Estimated by a model fitted to DFT

[ML-HSE06] CuAu-I ordered InGaAs2 in P-4m2, C on Ga's site next to interstitial Cu, an ordered alloy: charge-neutral pair binding energy = 0.19 eV
[ML-estimated HSE06] 2H-AlN, complex of Ge on the Al site and a Nb_Al substitution: charge-neutral pair binding energy = 1.06 eV
[estimated HSE06] zinc-blende InP, C_P-F_P complex: binding energy (Fermi level at the valence band's top) = 0.71 eV
[surrogate HSE06] zinc-blende ZnSe, 1NN complex of C occupying one Se site with the V_Zn defect: binding energy (positive if they attract) (C_Se(0) + v_Zn(0) → C_Se–v_Zn(0)) = 1.66 eV
[ML-predicted HSE06] zinc-blende AlAs in F-43m, 1NN complex of Se at a site normally held by As with a single C interstitial: neutral complex dissociation energy = 1.45 eV
[ML-HSE06] diamond cubic Si in Fd-3m, Ni atom at an interstitial site paired with interstitial Si: charge-neutral pair binding energy = 0.79 eV
[surrogate HSE06] h-BN in P63/mmc, Cl on the N sublattice with Cl on the N sublattice as its nearest neighbour: binding energy for all-neutral constituents = 1.16 eV
[surrogate HSE06] rock-salt MgO, Sc substituting for Mg and a single Cl interstitial on neighbouring sites: binding energy (positive if they attract) (Sc_Mg(0) + Cl_i(-1) → Sc_Mg–Cl_i(-1)) = 0.65 eV
[estimated HSE06] monoclinic HfO2, Zr substituting for Hf immediately neighbouring Se occupying one O site: energy gain upon Se_O(+6) + Zr_Hf(0) → Se_O–Zr_Hf(+6) = -0.06 eV
[estimated HSE06] wurtzite ZnO, one I atom in place of a host O atom with a single Zn vacancy as its nearest neighbour: binding energy (positive if they attract) (I_O(+1) + v_Zn(-1) → I_O–v_Zn(0)) = 3.11 eV
[ML-HSE06] θ-Al2O3, K on Al's site next to W on Al's site: binding energy (positive if they attract) (Fermi level at the valence band's top) = -0.59 eV
[ML-HSE06] cubic diamond (C), complex of Li at an interstitial site and an interstitial Li atom at nearest-neighbour separation: binding energy when E_F lies at mid-gap = -0.52 eV
[ML-estimated HSE06] 3C-SiC, N_Si substitutional defect and Pt substituting for Si on neighbouring sites: energy gain upon N_Si(+1) + Pt_Si(-1) → N_Si–Pt_Si(0) = 0.99 eV
[ML-HSE06] hexagonal La2O3, nearest-neighbour pair of the C_O substitutional defect and the Ta-on-La substitution: binding energy associated with C_O(0) + Ta_La(+2) → C_O–Ta_La(+2) = 1.32 eV
[ML-predicted HSE06] crystalline InGaZnO4, with Ga and Zn ordered in rows, Zr_In-V_O complex: binding energy (positive if they attract) (Zr_In(+1) + v_O(+2) → Zr_In–v_O(+3)) = -0.55 eV
[ML-predicted HSE06] wurtzite GaN in P63mc, Si-on-Ga substitution immediately neighbouring a single Be interstitial: equilibrium binding energy at mid-gap = -0.97 eV
[ML-estimated HSE06] zircon, ZrSiO4, B on Si's site next to Fe on Zr's site: complex binding energy, B_Si(0) + Fe_Zr(0) → B_Si–Fe_Zr(0) = 0.64 eV
[surrogate HSE06] 2H-MoS2, Re_Mo-Ta_Mo complex: binding energy (positive if they attract) (between neutral defects) = 1.37 eV
[ML-predicted HSE06] bixbyite Y2O3, substitutional Ba on the Y site directly beside one O atom in place of a host Y atom: binding energy (attraction positive) for Ba_Y(-1) + O_Y(+2) → Ba_Y–O_Y(+1) = 1.37 eV
[surrogate HSE06] ceria (CeO2), complex of a Cl atom at an interstitial site and interstitial N: binding energy of the 0 complex = 0.98 eV
[estimated HSE06] Ge-I, S_Ge-Co_i pair: binding energy (positive if they attract) (S_Ge(0) + Co_i(+1) → S_Ge–Co_i(+1)) = 0.74 eV
[surrogate HSE06] rutile GeO2, La_Ge-Ti_Ge complex: energy released by the reaction La_Ge(+2) + Ti_Ge(0) → La_Ge–Ti_Ge(+2) = 0.28 eV
[surrogate HSE06] α-quartz SiO2 in P3221, nearest-neighbor pair of a Na_i interstitial and a vacant silicon site: binding energy associated with v_Si(-4) + Na_i(+1) → v_Si–Na_i(-3) = 5.39 eV
[ML-predicted HSE06] β-Ga2O3, complex of arsenic in place of one gallium atom and interstitial cobalt: association energy for As_Ga(+1) + Co_i(+1) → As_Ga–Co_i(+2) = -0.16 eV